Mg3Zn10SiHgTe7S9 (space group No. 2), (001) slab by ML-r²SCAN => γ_surf 0.37 J m⁻²